Crystal & Symmetry & Functional & Bulk modulus [GPa] \\
\hline
orthorhombic Mg$_2$InSbN$_4$ & Pna2$_1$ & ML-r2SCAN+rVV10 & 133 \\
orthorhombic La$_2$Ag$_5$Al$_5$ & Pmmm & ML-r2SCAN & 89 \\
Mg2CoFeAl4 & Amm2 & ML-r2SCAN & 85 \\
orthorhombic ScIr$_2$B$_2$ & Fddd & ML-r2SCAN & 219 \\
hexagonal VNi & P6$_3$/mmc & ML-r2SCAN & 207 \\
tetragonal Lu$_3$MgAs$_3$Te & P4/nmm & ML-r2SCAN+rVV10 & 74 \\
monoclinic ZrTi$_2$C & C2/m & ML-r2SCAN & 123 \\
MoPd2Ru3Pt & C2/m & ML-r2SCAN & 271 \\